# Properties predicted by machine learning

Crystal & Space group & System & Functional & Result \\
\hline
CSc20Si12 & P2/m & (001) facet & an ML model of the study of adsorption in HSE06+D4 (starting from r²SCAN's structures) & adsorption energy of S by HSE06+D4 -3.63 eV \\
C4NTi4W & R-3m & (0001) facet & ML-RPBE & adsorption energy of H2O by RPBE -0.90 eV \\
HfZn2InNi4Pd2 & P3m1 & (11-20) surface & ML-RPBE & adsorption energy of N by RPBE -0.41 eV \\
CsBiS2 & P3m1 & (0001) surface & an ML model of the study of adsorption in HSE06 (starting from r²SCAN's structures) & adsorption energy of CO by HSE06 -0.24 eV \\